Estimates for ideal, clean interfaces

[estimated r2SCAN+rVV10] Fd-3m Ge(110) on Fm-3m RbF(100): work of separation (WoS) = 0.25 J m-2
[estimated r2SCAN+rVV10] Pm-3m LaZn(110)/Fd-3m Si(100) (remark: this method failed a lab check: work of separation): work of separation (WoS) = 2.36 J m-2
[estimated r2SCAN+rVV10] Fm-3m ZrC(100)/Pm-3n Mo3Ga(100): work of separation (WoS) = 2.74 J m-2
[estimated r2SCAN+rVV10] Im-3m Fe(110) on Cmcm Hf3AlN(001): work of separation (WoS) = 3.93 J m-2
[estimated r2SCAN+rVV10] Pa-3 PdAs2(111)/P6222 TaGe2(0001): work of separation (WoS) = 2.53 J m-2
[estimated r2SCAN+rVV10] P4mm BaTiO3(100)/Pnma CaZrO3(001): work of separation (WoS) = 1.34 J m-2
[estimated r2SCAN+rVV10] Cmcm Pd3S(001)/Fm-3m MgO(100) (remark: this method failed a lab check: work of separation): work of separation (WoS) = 0.88 J m-2
[estimated r2SCAN+rVV10] Pnma TiB(001) on Pbcn V2C(010): work of separation (WoS) = 4.66 J m-2
[estimated r2SCAN+rVV10] P4/mmm CuAu(110)/Pnma NiGe(101): work of separation (WoS) = 2.7 J m-2
[estimated r2SCAN+rVV10] I-4 Ni3P(110)/R-3m CuRhO2(01-12) (remark: this method failed a lab check: work of separation): work of separation (WoS) = 2.02 J m-2
[estimated r2SCAN+rVV10] Im-3m Fe(110) on Pm-3m YbPd(111): work of separation (WoS) = 2.9 J m-2
[estimated r2SCAN+rVV10] Imm2 Cu2SnTe3(010)/P42/mnm MgH2(110) (remark: this method failed a lab check: work of separation): work of separation (WoS) = 0.37 J m-2